Formula; Space group; System; Theory; Remark; Result
Ti3Pd5 on 6H-SiC(000-1); -; -; ML-r²SCAN with HSE06 band edges; this method failed a lab check; electron barrier 1.20 eV
trigonal AsTe; P-3m1, No. 164; one arsenic and one tellurium atom with their lattice sites swapped, charge: 0; ML-r²SCAN+rVV10; -; energy to exchange two nearby atoms 0.31 eV